Machine-learning estimates for known or invented materials (not simulated directly).

Task: estimate the ML-r²SCAN+rVV10 result for a-Zn–Ti–Ta–O (19.5 at.% Zn, 14 at.% Ti, 5.4 at.% Ta and 61.1 at.% O) (remark: a learned potential made the glass).
Answer: formation energy -2.58 eV/atom

Q: What does ML-r²SCAN+rVV10 give for amorphous Zn76B13Zr11 oxide (remark: a learned potential made the glass)?
A: The formation energy is -1.99 eV/atom.

Task: estimate the ML-r²SCAN+rVV10 result for a-Hf–Ti–O (23 at.% Hf, 10.3 at.% Ti and 66.7 at.% O) (remark: a learned potential made the glass).
Answer: formation energy -3.61 eV/atom

Task: estimate the ML-r²SCAN+rVV10 result for a-La–P–O (20.3 at.% La, 14.1 at.% P and 65.6 at.% O) (remark: a learned potential made the glass).
Answer: formation energy -3.31 eV/atom

Q: What does ML-DFT (r2SCAN) give for CaTaNi metallic glass (atomic ratio Ca:Ta:Ni = 70:18:12) (remark: a learned potential made the glass)?
A: The formation energy is 0.16 eV/atom.

Q: What does ML-DFT (r2SCAN) give for WMoTa metallic glass (atomic ratio W:Mo:Ta = 90:5:5) (remark: a learned potential made the glass)?
A: The formation energy is 0.38 eV/atom.

Q: What does ML-r²SCAN+rVV10 give for a-Mg–B–Ta–O (30.6 at.% Mg, 9.3 at.% B, 4.4 at.% Ta and 55.7 at.% O) (remark: a learned potential made the glass)?
A: The formation energy is -2.89 eV/atom.

Task: estimate the ML-r²SCAN+rVV10 result for a-GeSbS (atomic ratio Ge:Sb:S = 18:21:61) (remark: a learned potential made the glass).
Answer: formation energy -0.24 eV/atom